ML estimates for possibly hypothetical materials (not calculations):

| compound | symmetry | functional | remark | result |
|---|---|---|---|---|
| (210) Ir2 Mg1 Zr1 surface | Fm-3m, No. 225 | ML-DFT (r2SCAN) | - | vacuum work function 3.8 eV |
| interface between TaZr and a-HfO2, with 7 O/nm² at the interface | - | ML-DFT (r2SCAN) | a learned potential made the glass; this method failed a lab check | effective gate work function φm,eff 3.5 eV |
| Imma Zn2SnO4(010) [spinel (110)] covered by Fm-3m LiF(100) | - | ML-r²SCAN+rVV10 | this method failed a lab check | separation work 0.8 J/m2 |
| Ba3 O9 Sm4 | R3, No. 146 | ML-r²SCAN, with HSE06's ε∞ | - | static dielectric constant κ 28 |
| Be(0001) in contact with Ti-terminated tetragonal perovskite-structured PbTiO3(100) | - | ML-r²SCAN+rVV10 with HSE06 band edges | - | electron barrier height 0.8 eV |
| Cu4 La1 Sc5 | P4/mmm, No. 123 | ML-DFT (r2SCAN) | - | bulk modulus 73 GPa |
| crystalline Nb3HfC4 on amorphous Al2O3 | - | ML-DFT (r2SCAN) | a learned potential made the glass | unrelaxed work of separation 1.3 J/m2 |
| Co1 O1 Sm1 Y2 | F-43m, No. 216 | ML-DFT (r2SCAN) | - | bulk modulus 82 GPa |